Machine-learning estimates, not calculations

Crystal & Symmetry & Case & Theory & Result \\
\hline
monoclinic HfO$_{2}$ & - & Ni-vacancy pair (Ni$_{i}$–V$_{Hf}$) & ML-predicted hybrid DFT (HSE06) & binding energy of the complex (positive = bound) for (V$_{Hf}$-Ni$_{i}$)$^{2+}$ formed from V$_{Hf}^{0}$ + Ni$_{i}^{2+}$ 2.57 eV \\
HfSiO$_{4}$ & #141 & Mo-Ga pair (Mo$_{Si}$–Ga$_{Hf}$) & ML-estimated hybrid DFT (HSE06) & binding energy of the complex (positive = bound) for (Ga$_{Hf}$-Mo$_{Si}$)$^{2-}$ formed from Ga$_{Hf}^{-}$ + Mo$_{Si}^{-}$ 0.18 eV \\
sapphire (Al$_{2}$O$_{3}$) & - & Na-Ti pair (Na$_{i}$–Ti$_{Al}$) & ML-estimated hybrid DFT (HSE06) & binding energy of the complex (positive = bound) for (Ti$_{Al}$-Na$_{i}$)$^{+}$ formed from Ti$_{Al}^{0}$ + Na$_{i}^{+}$ 0.14 eV \\
α-quartz SiO$_{2}$ & - & N-Ca pair (N$_{i}$–Ca$_{Si}$) & ML-estimated hybrid DFT (HSE06) & binding energy of the complex (positive = bound) for (Ca$_{Si}$-N$_{i}$)$^{-}$ formed from Ca$_{Si}^{-}$ + N$_{i}^{0}$ 3.08 eV \\